Output of a DFT surrogate for real and hypothetical materials.

We ran ML-r2SCAN+rVV10 with HSE06 band edges on an orthorhombic potassium peroxide (010)/orthorhombic cesium lead bromide (010) junction and found that its valence band offset of KO with respect to CsPbBr₃ is 0.22 eV.